Predictions of a model fitted to DFT for materials that may not exist (not calculations).

formula  symmetry  method  remark  estimated band-gap energy [eV]
Ti2Ga2O7  P-1, #2  ML-hybrid DFT (HSE06)  -  4.51
WTa2S2Se4  P3m1, #156  ML-hybrid DFT (HSE06)  -  0.00
CdGa2SeS3  P1  ML-DD-r2SCANH with spin-orbit coupling  -  3.44
Al2In2CuO15  R-3c, #167  ML-hybrid DFT (HSE06)  -  1.14
IrBiMg2O6  P21/c, #14  ML-hybrid DFT (HSE06)  -  0.81
SnZnCu2Te3Se  C2/c, #15  ML-hybrid DFT (HSE06)  -  0.36
SrGeSe2  P21/c, #14  ML-DD-r2SCANH with spin-orbit coupling  -  2.15
Ga2Al6Na3Sb3Se8  P21, #4  ML-HSE06+D3  -  2.09
Si35N37  P-42m, #111  ML-hybrid DFT (HSE06)  -  0.10
PdSbSe  Pna21, #33  ML-HSEsol  -  0.00
V13O20  C2/m  ML-hybrid DFT (HSE06)  -  1.24
Cu2Ca5TeBr10  P-3m1, #164  ML-hybrid DFT (HSE06)  -  3.42
SmRbTe2  R-3m, #166  ML-G0W0 with spin-orbit coupling  4f levels left out  2.34
Ag3AlS3  C2/m  ML-hybrid DFT (HSE06)  -  1.74
TiBaK2O4  I-42m, #121  ML-hybrid DFT (HSE06)  -  5.37
LiCa2Mg2B3N6  Imm2  ML-hybrid DFT (HSE06)  -  3.42
FeAcOTe2  P1, #1  ML-hybrid DFT (HSE06)  -  0.75
AlZn2AgO4  Pmn21, #31  ML-hybrid DFT (HSE06)  -  2.33
AuK3Rb2P2  P63/mmc, #194  ML-hybrid DFT (HSE06)  -  1.09
V2Nb3Li14Cs3O21  P-1, #2  ML-hybrid DFT (HSE06)  -  4.82
Ni6MnO8  Fm-3m  ML-GW (G0W0@r2SCAN)  -  2.87
PrKSiS4  P21, #4  ML-hybrid DFT (HSE06)  4f levels left out  3.69
AlLaBO4  Pmm2, #25  ML-G0W0 with spin-orbit coupling  -  3.23
NpY3Na4S8  R-3m, #166  ML-hybrid DFT (HSE06)  -  1.78